Predictions of a model fitted to DFT for materials that may not exist.

ML-r²SCAN with HSE06 band edges gives substitutional antimony on the germanium site in hexagonal BaGeSi3O9 (P-6c2, No. 188) (at the allowed chemical potentials that minimize its formation energy) (remark: further charges may be stable) an E_form (EF at midgap) of 0.04 eV. ML-r²SCAN+rVV10 with HSE06 band edges predicts that F on Te's site in Cu2CdGeTeSe3 (Cm) (in the growth that favours it most) (remark: further charges may be stable) has an E_form (EF at midgap) of 1.31 eV. an ML model of the study of a defect (r²SCAN, against HSE06's band edges) gives interstitial oxygen in orthorhombic Hf3GeO8 (Immm, No. 71) (remark: further charges may be stable) an E_form (mid-gap Fermi level, growth conditions favoring the defect) of 2.13 eV. ML-r²SCAN with HSE06 band edges gives substitutional carbon on the arsenic site in monoclinic ZnAs2 (at the allowed chemical potentials that minimize its formation energy) (remark: further charges may be stable) an E_form (EF at midgap) of 2.24 eV. an ML model of the study of a defect (r²SCAN, against HSE06's band edges, with one trapped carrier's self-interaction removed) predicts that Na on Sr's site in RaSrOTe (P4/nmm) (remark: further charges may be stable) has an E_form (mid-gap Fermi level, growth conditions favoring the defect) of 0.25 eV. an ML model of the study of a defect (r²SCAN, against HSE06's band edges) gives substitutional arsenic on the sulfur site in monoclinic Ag2Ga2SeS3 (C2, No. 5) (remark: further charges may be stable) an E_form (mid-gap Fermi level, growth conditions favoring the defect) of 0.90 eV. ML-r²SCAN with HSE06 band edges gives substitutional carbon on the arsenic site in triclinic Ag2VO2(AsO4) (P-1, No. 2) (at the allowed chemical potentials that minimize its formation energy) (remark: further charges may be stable) an E_form (EF at midgap) of 1.80 eV. an ML model of the study of a defect (r²SCAN, against HSE06's band edges) gives the sodium interstitial in hexagonal Mg2Sn3O8 (P6_3mc, No. 186) (remark: further charges may be stable) an E_form (mid-gap Fermi level, growth conditions favoring the defect) of -0.74 eV. ML-r²SCAN with HSE06 band edges gives an arsenic vacancy in monoclinic K4As2O7 (C2/c, No. 15) (at the allowed chemical potentials that minimize its formation energy) (remark: further charges may be stable) an E_form (EF at midgap) of 4.20 eV. ML-r²SCAN with HSE06 band edges gives substitutional nitrogen on the selenium site in triclinic CuAl3As2Se2 (P-1, No. 2) (at the allowed chemical potentials that minimize its formation energy) (remark: further charges may be stable) an E_form (EF at midgap) of 2.27 eV. ML-r²SCAN with HSE06 band edges predicts that Si on As's site in Ca3Ge2As4 (P21/c) (in the growth that favours it most) (remark: further charges may be stable) has an E_form (EF at midgap) of 1.26 eV. ML-r²SCAN+rVV10 with HSE06 band edges gives substitutional oxygen on the phosphorus site in orthorhombic Sr3AlP3 (Cmce, No. 64) (at the allowed chemical potentials that minimize its formation energy) (remark: further charges may be stable) an E_form (EF at midgap) of 0.80 eV. ML-r²SCAN with HSE06 band edges predicts that substitutional nickel on the strontium site in monoclinic SrCuTaS4 (P2_1/m, No. 11) (at the allowed chemical potentials that minimize its formation energy) (remark: further charges may be stable) has an E_form (EF at midgap) of 1.36 eV. ML-r²SCAN with HSE06 band edges predicts that substitutional tellurium on the arsenic site in tetragonal MgAs4 (P4_12_12, No. 92) (at the allowed chemical potentials that minimize its formation energy) (remark: further charges may be stable) has an E_form (EF at midgap) of 1.04 eV. ML-r²SCAN with HSE06 band edges gives substitutional hafnium on the fluorine site in monoclinic BaWTeO5F2 (P2_1/c, No. 14) (at the allowed chemical potentials that minimize its formation energy) (remark: further charges may be stable) an E_form (EF at midgap) of 3.81 eV. ML-r²SCAN+rVV10 with HSE06 band edges predicts that substitutional arsenic on the selenium site in monoclinic Ag3SbSe2S2 (C2, No. 5) (at the allowed chemical potentials that minimize its formation energy) (remark: further charges may be stable) has an E_form (EF at midgap) of 1.31 eV. ML-r²SCAN with HSE06 band edges gives substitutional chromium on the hafnium site in hexagonal Sr6BaHf(BO3)6 (P6_3mc, No. 186) (at the allowed chemical potentials that minimize its formation energy) (remark: further charges may be stable) an E_form (EF at midgap) of -0.08 eV. an ML model of the study of a defect (r²SCAN, against HSE06's band edges) predicts that the silver interstitial in trigonal SrLa2Al2TiO9 (P3c1, No. 158) (remark: further charges may be stable) has an E_form (mid-gap Fermi level, growth conditions favoring the defect) of 7.00 eV. ML-r²SCAN with HSE06 band edges predicts that a rhenium vacancy in triclinic LuMo5ReSe2S6 (P1, No. 1) (at the allowed chemical potentials that minimize its formation energy) (remark: further charges may be stable) has an E_form (EF at midgap) of 2.33 eV. ML-r²SCAN+rVV10 with HSE06 band edges predicts that substitutional niobium on the titanium site in trigonal TiS2 (P-3m1, No. 164) (at the allowed chemical potentials that minimize its formation energy) (remark: further charges may be stable) has an E_form (EF at midgap) of 0.30 eV. an ML model of the study of a defect (r²SCAN, against HSE06's band edges) predicts that the gallium interstitial in monoclinic Al11Si8Te2As7 (C2/m, No. 12) (remark: further charges may be stable) has an E_form (mid-gap Fermi level, growth conditions favoring the defect) of 2.06 eV. ML-r²SCAN with HSE06 band edges gives interstitial tin in orthorhombic TiSn3O8 (Immm, No. 71) (at the allowed chemical potentials that minimize its formation energy) (remark: further charges may be stable) an E_form (EF at midgap) of 1.26 eV. ML-r²SCAN with HSE06 band edges gives substitutional chlorine on the selenium site in cubic Zn8TeSe7 (F-43m, No. 216) (at the allowed chemical potentials that minimize its formation energy) (remark: further charges may be stable) an E_form (EF at midgap) of 0.24 eV. ML-r²SCAN+rVV10 with HSE06 band edges gives substitutional indium on the cadmium site in monoclinic Cd3Te2Se (Cc, No. 9) (at the allowed chemical potentials that minimize its formation energy) (remark: further charges may be stable) an E_form (EF at midgap) of -0.17 eV. ML-r²SCAN with HSE06 band edges gives a germanium vacancy in tetragonal ZnGe4 (P4_12_12, No. 92) (at the allowed chemical potentials that minimize its formation energy) (remark: further charges may be stable) an E_form (EF at midgap) of 1.42 eV. ML-r²SCAN with HSE06 band edges predicts that a tellurium vacancy in orthorhombic AgInTeS4 (Imma, No. 74) (at the allowed chemical potentials that minimize its formation energy) (remark: further charges may be stable) has an E_form (EF at midgap) of 1.11 eV. ML-r²SCAN with HSE06 band edges gives substitutional gadolinium on the barium site in orthorhombic BaCO3 (Pnma, No. 62) (at the allowed chemical potentials that minimize its formation energy) (remark: further charges may be stable) an E_form (EF at midgap) of 0.14 eV. ML-r²SCAN with HSE06 band edges predicts that a sulfur vacancy in monoclinic Tb3ONS2 (C2/m, No. 12) (at the allowed chemical potentials that minimize its formation energy) (remark: further charges may be stable) has an E_form (EF at midgap) of 0.75 eV. an ML model of the study of a defect (r²SCAN, against HSE06's band edges) gives interstitial oxygen in monoclinic AlTaWO7 (C2/m, No. 12) (remark: further charges may be stable) an E_form (mid-gap Fermi level, growth conditions favoring the defect) of 2.58 eV. an ML model of the study of a defect (r²SCAN, against HSE06's band edges) predicts that substitutional chlorine on the oxygen site in orthorhombic NaW2O5(AsO4) (P2_12_12_1, No. 19) (remark: further charges may be stable) has an E_form (mid-gap Fermi level, growth conditions favoring the defect) of 0.04 eV. ML-r²SCAN+rVV10 with HSE06 band edges gives Zn vacancy in Ra3ZnTe4 (P-43m) (in the growth that favours it most) (remark: further charges may be stable) an E_form (EF at midgap) of 0.87 eV. an ML model of the study of a defect (r²SCAN, against HSE06's band edges) gives substitutional lithium on the barium site in orthorhombic HgBa3O4 (Pmn2_1, No. 31) (remark: further charges may be stable) an E_form (mid-gap Fermi level, growth conditions favoring the defect) of 1.01 eV.